Rough figures, taken from calculations and perturbed at random

crystal & space group & system & method & remark & result \\
\hline
orthorhombic YF$_3$ & Pnma & silicon hopping between interstitial positions, q = +4 & approximate HSE06 & 1 of the search's elastic bands or relaxations gave no result, which could hide a lower path & migration barrier (along [0 1 0]) 2.88 eV \\
monoclinic Ga$_2$O$_3$ & - & germanium–aluminum complex (GeGa–AlGa) & approximate HSE06 & - & binding energy (positive if they attract) (between neutral defects) 0.35 eV \\
HfZrO4 & Pc & N on O's site next to N on O's site, an ordered alloy & approximate HSE06 & - & binding energy (positive if they attract) (N_O(-1) + N_O(-1) → N_O–N_O(-2)) -0.36 eV \\
hexagonal La$_2$O$_3$ & - & carbon replacing lanthanum (CLa) & approximate HSE06 & C_La can rearrange into a lower defect; the host may rearrange around C_La(+3) & transition level above valence band (+4/+3) 0.51 eV \\
polar orthorhombic HfO$_2$ & Pca2$_1$ & cobalt hopping between interstitial positions, q = 0, unpaired electrons: 1 & approximate HSE06 & - & migration barrier (along [0 0 1]) 1.67 eV \\
4H-SiC & - & oxygen–nitrogen complex (O$_{\mathrm{i}}$–N$_{\mathrm{C}}$) & approximate HSE06 & - & transition level above valence band (+1/-1) 2.04 eV \\
quartz (SiO$_2$) & P3$_2$21 & copper–nitrogen complex (Cu$_{\mathrm{i}}$–N$_{\mathrm{O}}$) & approximate HSE06 & - & transition level above valence band (+2/+1) 0.76 eV \\
ZrSiO4 & I41/amd & Y on Zr's site next to Y on Zr's site & approximate HSE06 & - & binding energy (positive if they attract) (Fermi level at mid-gap) -0.82 eV \\
cubic C & Fd$\bar{3}$m & sulfur–aluminum complex (SC–AlC) & approximate HSE06 & - & binding energy (positive if they attract) (between neutral defects) 3.87 eV \\
wurtzite ZnO & - & vacancy–silicon complex (VZn–SiZn) & approximate HSE06 & - & binding energy (positive if they attract) (Si_Zn(+2) + v_Zn(-1) → Si_Zn–v_Zn(+1)) 2.09 eV \\
rhombohedral LaAlO$_3$ & R$\bar{3}$c & vacancy–fluorine complex (VO–FO) & approximate HSE06 & - & binding energy (positive if they attract) (F_O(+1) + v_O(+1) → F_O–v_O(+2)) -0.08 eV \\
BAs & F-43m & Hf migration by the interstitial mechanism, zinc-blende, charge +2 & approximate HSE06 & - & migration barrier (in all three dimensions) 2.92 eV \\
c-Si & - & carbon–aluminum complex (C$_{\mathrm{i}}$–Al$_{\mathrm{Si}}$) & approximate HSE06 & Al_Si–C_i can rearrange into a lower defect & binding energy (positive if they attract) (between neutral defects) 0.81 eV \\
cuprite Cu$_2$O & Pn$\bar{3}$m & cobalt hopping between interstitial positions, q = 0, unpaired electrons: 3 & approximate r²SCAN & The search reached its limit of time before it had tried every likely hop, so a lower path is likelier than usual; Not every hop of the path was converged in the final supercell & migration barrier (in all three dimensions) 0.87 eV \\
zincblende InP & F$\bar{4}$3m & ruthenium hopping between interstitial positions, q = 0, unpaired electrons: 2 & approximate r²SCAN & - & migration barrier (in all three dimensions) 0.62 eV \\
molybdenite (MoS$_2$) & P6$_3$/mmc & hydrogen–chlorine complex (H$_{\mathrm{i}}$–Cl$_{\mathrm{S}}$) & approximate HSE06 & - & transition level above valence band (0/-1) 1.46 eV \\
alpha-Al2O3 & R-3c & F on O's site next to Ge on Al's site & approximate HSE06 & some electrons of F_O–Ge_Al(-3) may be the host's own & transition level above valence band (0/-3) 7.52 eV \\
monoclinic ZrO$_2$ & - & nitrogen–lanthanum complex (NO–LaZr) & approximate HSE06 & - & transition level above valence band (+1/0) 1.66 eV \\
wurtzite AlN & P63mc & C on N's site next to interstitial H & approximate HSE06 & - & transition level above valence band (+1/0) 1.26 eV \\
c-In$_2$O$_3$ & - & oxygen–gallium complex (O$_{\mathrm{i}}$–Ga$_{\mathrm{In}}$) & approximate HSE06 & - & binding energy (positive if they attract) (between neutral defects) 0.69 eV \\
zircon-type HfSiO$_4$ & I4$_1$/amd & silver hopping between interstitial positions, q = +1 & approximate r²SCAN & - & migration barrier (along [0 0 1]) 0.17 eV \\
SnO2 & P42/mnm & Si migration by the interstitial mechanism, rutile, charge +4 & approximate r²SCAN & In r2SCAN a form with the displaced host atom further from the guest, or the host further rearranged, lies up to 0.2 eV below the lowest compact form & migration barrier (along [0 0 1]) 0.18 eV \\
wurtzite GaN & - & indium–iron complex (InGa–FeGa) & approximate HSE06 & - & transition level above valence band (0/-1) 2.04 eV \\
zincblende GaP & F$\bar{4}$3m & manganese hopping between interstitial positions, q = +2, unpaired electrons: 5 & approximate HSE06 & - & migration barrier (in all three dimensions) 0.58 eV \\